{"formula": "Be2AlNbN4", "sg": "I-42m", "case": "N vacancy", "xc": "ML-HSE06", "remark": "further charges may be stable", "trap level E_t − E_v (0/+) [eV]": 3.14}
{"formula": "Ba2ScTlSe5", "sg": "Cmc21", "case": "(100) surface, from the bulk band edges", "xc": "ML-r2SCAN+rVV10", "IP [eV]": 4.89}
{"formula": "AgScO2(0001) with an InF3(01-12) overlayer", "xc": "ML-r2SCAN+rVV10 with HSE06 band edges", "hole barrier from the film into the substrate [eV]": -5.21}
{"formula": "trigonal MgLiNaS2", "sg": "P3m1, No. 156", "case": "native lithium interstitial (Li(i))", "xc": "an ML model of the study of a defect (r2SCAN+rVV10, against HSE06's band edges)", "remark": "further charges may be stable", "mid-gap defect formation energy in the most favourable chemical-potential limit [eV]": -0.17}
{"formula": "ZrTi3S6", "sg": "P-31c", "xc": "ML-PBEsol", "electrical resistivity at 300 K [μΩ cm]": 94}
{"formula": "hexagonal Mg", "sg": "P6/mmm, No. 191", "case": "Nb at infinite dilution", "xc": "ML-r2SCAN", "solution energy relative to the elemental solute [eV]": 1.24}
{"formula": "Ca3Si8As14", "sg": "P21/c", "case": "As vacancy", "xc": "ML-HSE06", "remark": "further charges may be stable", "trap level E_t − E_v (0/+) [eV]": 0.49}
{"formula": "orthorhombic Au4SnPb3", "sg": "Pmm2, No. 25", "xc": "ML-HSE06 with spin-orbit coupling", "predicted E_g [eV]": 0.00}